Compound & Theory & Interfacial energy [J/m^2] \\
\hline
Cu2Sb on Si(001) & ML-DFT-r2SCAN & 0.71 \\
LaSi/GaN(10$\bar{1}$0) stack & ML-DFT-r2SCAN & 0.54 \\
ErAs on Si(111), with segregated N & ML-DFT-r2SCAN & 0.37 \\
YRh$_5$/Ge(111) stack & ML-DFT-r2SCAN & -1.58 \\
LaGa2 on InAlAs2(110) & ML-DFT-r2SCAN & 0.03 \\
Hf2Au on Si(001), with segregated Te & ML-DFT-r2SCAN & 0.57 \\
Tb/BeTe(001) stack & ML-DFT-r2SCAN & -1.58 \\
Pd2Ge on Si(111) & ML-DFT-r2SCAN & 0.30 \\
WNi$_4$/Ge(110) stack & ML-DFT-r2SCAN & 0.49 \\
W$_2$B/CdTe(001) stack & ML-DFT-r2SCAN & 2.08 \\
Ca$_2$In/6H-SiC(000$\bar{1}$) stack & ML-DFT-r2SCAN & 1.41 \\
Pd$_2$Ge/AlSb(110) stack & ML-DFT-r2SCAN & 0.31 \\
ScNi on GaN(10-10) & ML-DFT-r2SCAN & -0.69 \\
V$_3$Si/InP(001) stack & ML-DFT-r2SCAN & 0.30 \\
Ru$_2$B$_3$/InGaP$_2$(001) stack & ML-DFT-r2SCAN & 1.12 \\
RhGa on 6H-SiC(000-1) & ML-DFT-r2SCAN & 1.48 \\
ScSi/AlAs(001) stack & ML-DFT-r2SCAN & 0.06 \\
CaSn$_3$/Ge(110) stack & ML-DFT-r2SCAN & 0.27 \\
Mo3P on InGaP2(001) & ML-DFT-r2SCAN & 0.73 \\
YIr/Si(111) stack, with C segregated at the interface & ML-DFT-r2SCAN & -0.02 \\
Os/GaN(000$\bar{1}$) stack & ML-DFT-r2SCAN & 2.81 \\
Sb/AlN(000$\bar{1}$) stack & ML-DFT-r2SCAN & 1.94 \\
TiCu$_2$Al/GaSb(001) stack & ML-DFT-r2SCAN & 0.99 \\
Ti$_2$AlC/O-terminated diamond(110) stack & ML-DFT-r2SCAN & -5.37 \\
LaIr2 on ZnO(0001) & ML-DFT-r2SCAN & -2.61 \\
ZrBi on Ga2AsSb(110) & ML-DFT-r2SCAN & 0.18 \\
ScSi/BP(001) stack & ML-DFT-r2SCAN & 0.68 \\
ErAu2 on AlGaAs2(001) & ML-DFT-r2SCAN & 0.38 \\
CoGa on c-BN(001) & ML-DFT-r2SCAN & 4.13 \\
NiGe/GaN(0001) stack & ML-DFT-r2SCAN & 1.68 \\
GdB$_6$/Cd$_2$SeTe(110) stack & ML-DFT-r2SCAN & 0.57 \\
ScSn2 on GaSb(001) & ML-DFT-r2SCAN & 0.19 \\